Estimated by a model fitted to DFT

According to ML-estimated HSE06, the C_N-Zn_Al pair in wurtzite AlN (P63mc) has a binding energy (positive if they attract) (C_N(+4) + Zn_Al(0) → C_N–Zn_Al(+4)) of 3.58 eV.
According to ML-estimated HSE06, the Cr interstitial and the F interstitial side by side in wurtzite GaN has a fixed-charge binding energy (q = +2) of 1.62 eV.
At the estimated HSE06 level, the nearest-neighbour pair of substitutional Cu on the Ga site and Sr on the Ga sublattice in zinc-blende GaAs shows a pair binding energy (Cu_Ga(-2) + Sr_Ga(-1) → Cu_Ga–Sr_Ga(-3)) of -0.41 eV.
According to surrogate HSE06, Ge substituting for Si next to a Mg atom occupying a Si site in sinoite (Si2N2O) has a binding energy of the complex formed via Ge_Si(-2) + Mg_Si(-2) → Ge_Si–Mg_Si(-4) of -1.71 eV.
According to ML-HSE06, the nearest-neighbour configuration of one Bi atom in place of a host C atom and O at a site normally held by C in 4H-SiC has a binding energy (positive if they attract) (Fermi level at the conduction band's bottom) of 1.47 eV.
According to estimated HSE06, a complex of a chlorine atom occupying an oxygen site and lanthanum replacing a zinc atom in wurtzite ZnO has an energy released by the reaction Cl_O(+1) + La_Zn(+1) → Cl_O–La_Zn(+2) of -0.58 eV.
At the surrogate HSE06 level, the Ca_Y-Zn_Y pair in cubic Y2O3 (Ia-3) shows a pair binding energy (Ca_Y(-1) + Zn_Y(-3) → Ca_Y–Zn_Y(-4)) of -0.62 eV.
According to ML-HSE06, Hf on In's site next to interstitial Cu in zinc-blende InP has a binding energy with the Fermi level at the valence band's top of -0.25 eV.
At the ML-estimated HSE06 level, a complex of a Bi_Si substitution and scandium substituting for silicon in diamond cubic Si (Fd-3m) shows a E_B (neutral) of 1.63 eV.
At the ML-HSE06 level, a complex of Ag at a site normally held by La and In at a site normally held by La at nearest-neighbour separation in hexagonal La2O3 shows a binding energy at E_F = the conduction band's bottom of -0.11 eV.
At the ML-predicted HSE06 level, Se at a site normally held by O in the first coordination shell of an extra Fe atom between lattice sites in α-Al2O3 shows a binding energy (positive if they attract) (Se_O(+1) + Fe_i(+3) → Se_O–Fe_i(+4)) of -0.53 eV.
According to ML-predicted HSE06, the Nb_In substitutional defect immediately neighbouring a single Mn interstitial in bixbyite In2O3 has a binding energy in the neutral charge state of 0.23 eV.
According to estimated HSE06, S at a Ge site paired with Te substituting for Ge in diamond-cubic Ge has a binding energy with the Fermi level at the valence band's top of 0.72 eV.
At the ML-estimated HSE06 level, substitutional B on the Zn sublattice next to Li replacing a Zn atom in crystalline InGaZnO4, with Ga and Zn ordered in rows shows a binding energy for E_F pinned at the conduction band's bottom of 0.53 eV.
According to ML-predicted HSE06, Zn on the Ti sublattice adjacent to the Ti monovacancy in rutile TiO2 has a fixed-charge binding energy for Zn_Ti(-2) + v_Ti(0) → Zn_Ti–v_Ti(-2) of 0.25 eV.
According to ML-estimated HSE06, the Ta-on-Hf substitution next to one Ti atom in place of a host Zr atom in Hf0.5Zr0.5O2 in hafnia's polar orthorhombic form, with Hf and Zr in alternate (001) planes has a binding energy (positive if they attract) (Ta_Hf(+1) + Ti_Zr(-1) → Ta_Hf–Ti_Zr(0)) of 0.31 eV.
At the surrogate HSE06 level, Ni substituting for C and the N_i defect side by side in diamond shows a complex binding energy, Ni_C(-1) + N_i(0) → Ni_C–N_i(-1) of 3.02 eV.
At the ML-predicted HSE06 level, Mn on In's site next to interstitial F in CuAu-I ordered InGaAs2 (an ordered alloy) shows an association energy for Mn_In(0) + F_i(-1) → Mn_In–F_i(-1) of 0.25 eV.
According to ML-estimated HSE06, a nearest-neighbor pair of a vacancy on the Si site and Se in place of one O atom in α-quartz SiO2 (P3221) has a binding energy at E_F = the valence band's top of 10.34 eV.
According to ML-estimated HSE06, substitutional S on the O site and one Sc atom in place of a host Hf atom side by side in polar orthorhombic HfO2 has a binding energy of the complex formed via S_O(+4) + Sc_Hf(-1) → S_O–Sc_Hf(+3) of 1.4 eV.
At the estimated HSE06 level, Na on B's site next to a vacancy of N in BN (F-43m) shows a complex binding energy with E_F at mid-gap of 4.53 eV.
At the ML-estimated HSE06 level, Lu on Si's site next to O on N's site in β-Si3N4 shows a binding energy with pair and constituents neutral of 5.16 eV.
At the ML-estimated HSE06 level, nitrogen substituting for oxygen paired with selenium replacing an oxygen atom in β-Ga2O3 shows a pair binding energy at total charge +4 of 0.12 eV.
According to ML-HSE06, P on the Si site paired with Zn at a Zr site in ZrSiO4 (I41/amd) has an energy lowering upon pairing, P_Si(+1) + Zn_Zr(+1) → P_Si–Zn_Zr(+2) of -0.01 eV.
At the ML-HSE06 level, Be on the Zn sublattice next to a single Ca atom replacing Zn in ZnTe (F-43m) shows a binding energy associated with Be_Zn(0) + Ca_Zn(0) → Be_Zn–Ca_Zn(0) of 0.16 eV.
At the ML-predicted HSE06 level, the 1NN complex of the Ga vacancy with one Ga atom in place of a host P atom in 3C-GaP shows a binding energy (attraction positive) for Ga_P(0) + v_Ga(-2) → Ga_P–v_Ga(-2) of 1.75 eV.
At the estimated HSE06 level, the La-on-Zr substitution with the O interstitial as its nearest neighbour in monoclinic ZrO2 shows a complex binding energy with E_F at mid-gap of 0.24 eV.
According to ML-predicted HSE06, the nearest-neighbour configuration of Mn on the Hf sublattice and Si at a site normally held by O in zircon-type HfSiO4 has an energy released by the reaction Mn_Hf(-2) + Si_O(-1) → Mn_Hf–Si_O(-3) of 0.94 eV.
According to ML-predicted HSE06, the Be_Sn-V_Sn complex in rutile SnO2 has a binding energy (positive if they attract) (between neutral defects) of 1.96 eV.
At the surrogate HSE06 level, a complex of a single Zn atom replacing Ge and the Ga_Si substitutional defect at nearest-neighbour separation in zinc-blende SiGe (F-43m) (an ordered alloy) shows a binding energy (positive if they attract) (Fermi level at the valence band's top) of -0.17 eV.
According to ML-predicted HSE06, Ga substituting for S paired with Ge on the Mo site in bulk 2H-MoS2 has an energy released by the reaction Ga_S(0) + Ge_Mo(-1) → Ga_S–Ge_Mo(-1) of 1.09 eV.
At the ML-HSE06 level, substitutional Ag on the Sr site and S occupying one O site side by side in tetragonal SrTiO3 shows a binding energy (positive if they attract) (Fermi level at mid-gap) of 0.55 eV.